- K2Rb2OsO4 (#166): ML-r2SCANh, of the electrons alone, at long wavelengths RI 1.72
- PbWO4 (lead tungsten oxide) (#19): ML-HSE06, on the structure from r2SCAN, of the electrons alone, at long wavelengths RI 2.16
- MgSiO3 (magnesium metasilicate) (#62): ML-DFT-r2SCAN RI 1.79
- KScS2 (#194): ML-DFT-HSE06 RI 2.19
- Zr3SiO8 (#121): ML-HSE06, of the electrons alone, at long wavelengths RI 2.08
- Te3SO8 (#2): ML-DFT-HSE06 RI 2.03
- CsMg5Cl11 (C2/m): ML-r2SCAN and r2SCAN+rVV10 RI 1.621
- PdZrOS2 (#12): ML-DFT-HSE06 RI 2.94
- AgCaBr3 (Pnma): ML-DFT-HSE06 RI 1.85
- Cd2TiOF6 (#9): ML-DFT-r2SCAN RI 1.70
- Hf3MoN6 (Cmc21): ML-r2SCANh, of the electrons alone, at long wavelengths RI 2.82
- NaZr2CuSe12 (#2): ML-r2SCAN and r2SCAN+rVV10 RI 3.03
- RaAl2O4 (#141): ML-DFT-HSE06 RI 1.68
- BaPuO5 (#2): ML-DFT-HSE06 RI 1.96
- CdPtF6 (#51): ML-DFT-HSE06 RI 1.594
- SnUO4 (#74): ML-r2SCAN+U and HSE06 RI 2.26
- CsZn(HSeO3)2Br (#13): ML-DFT-r2SCAN RI 1.70
- OsSe3O (P1): ML-DFT-HSE06 RI 3.02
- Li2Cu5Si4O14 (#2): ML-DFT-HSE06 RI 1.76
- MgInCrS4 (#15): ML-DFT-HSE06 RI 2.47
- Rb2Sn(BrO3)6 (R-3): ML-DFT-HSE06 RI 1.71
- MgHfN2 (R-3m): ML-DFT-HSE06 RI 2.57
- ZnSnF6 (R-3): ML-DFT-r2SCAN RI 1.506
- K7P7Pt7WS31 (P42/mnm): ML-DFT-HSE06 RI 2.09